A fitted model's guesses for possibly hypothetical materials

Formula & Space group & System & Functional & Result \\
\hline
Hf$_3$WN$_6$ (hafnium tungsten nitride) & Ibca, no. 73 & (001) surface plane & ML-GGA-PBEsol & surface energy 1.43 J/m² \\
LaFeO$_3$(100) covered by PtAs$_2$(100) & - & - & ML-r2SCAN+rVV10 with HSE06 band edges & valence offset (film less substrate) 2.06 eV \\